# Properties predicted by machine learning (not calculations)

## Pt3GaSi5 (platinum gallium silicide) (P-1, #2)
ML-r2SCAN results
Drude plasma frequency: 4.66 eV

## Ti-Co-Au compound Ti4CoAu (P4/mmm, #123)
ML-r2SCAN results
Drude plasma frequency: 3.35 eV

## Ba-Al-Ni-Ag compound BaAl9Ni8Ag (I4/mmm, #139)
ML-r2SCAN, from the Fermi surface results
mean plasma energy ħω_p: 4.36 eV

## YMgPt2Ga (I-4m2)
ML-r2SCAN results
Drude plasma frequency: 5.43 eV

## C2 F13 Ga4 Na1 Sc3 (P2/m, #10)
ML-r2SCAN results
Drude plasma frequency: 1.66 eV

## Ti-Ta-Nb compound TiTa6Nb5 (Immm, #71)
ML-r2SCAN results
Drude plasma frequency: 5.97 eV

## SnNb2O4 (R3m)
ML-r2SCAN+rVV10 results
Drude plasma frequency: 3.25 eV

## YMnCo3B (yttrium manganese cobalt boride) (Pnc2, #30)
ML-r2SCAN results
Drude plasma frequency: 2.22 eV

## Al-V-Cu-Pd compound Al5VCuPd3 (P4/mbm, #127)
ML-r2SCAN results
Drude plasma frequency: 3.80 eV

## Cr5Ni5Rh2 (Cmmm)
ML-r2SCAN results
Drude plasma frequency: 2.87 eV

## Co-Ni-Pt compound Co3NiPt4 (P4mm, #99)
ML-r2SCAN results
Drude plasma frequency: 6.38 eV

## Ba2LaY12Pd15 (Pm)
ML-r2SCAN results
Drude plasma frequency: 3.07 eV